Surrogate-model predictions

{"formula": "R-3m SnSb2Te4(0001) on P-62m CaAgAs(10-10)", "xc": "ML-r2SCAN+rVV10", "work of separation [J/m²]": 0.82}
{"formula": "Fm-3m Ir(111) on Fm-3m CaTe(100)", "xc": "ML-r2SCAN+rVV10", "remark": "this method failed a lab check: work of separation", "work of separation [J/m²]": 1.56}